ML estimates for possibly hypothetical materials (not simulated directly)

ML-DFT-r2SCAN run on YMg₃La₁₂ (space group P4/mmm) finished: V/N = 35 Å3/atom